compound & functional & remark & formation energy per atom [eV per atom] \\
\hline
amorphous Sb37Ge25Ga11Se27 & ML-r2SCAN+D3 & a learned potential made the glass & -0.11 \\
amorphous AlSiSrO$_{x}$ (Al:Si:Sr = 55:27:18) & ML-r²SCAN & a learned potential made the glass & -3.14 \\
amorphous SiTaScO$_{x}$ (Si:Ta:Sc = 42:40:18) & ML-r²SCAN & a learned potential made the glass & -3.05 \\
amorphous SiSrAlO$_{x}$ (Si:Sr:Al = 54:26:20) & ML-r²SCAN & a learned potential made the glass & -3.10 \\